melt-quenched amorphous (TiO2)0.55(HfO2)0.35(SrO)0.1; ML-r²SCAN (remark: a learned potential made the glass); dielectric constant κ (static) 22.9
melt-quenched amorphous Y0.39Zr0.36Si0.25O1.451N0.236; ML-r²SCAN (remark: a learned potential made the glass); dielectric constant κ (static) 17.5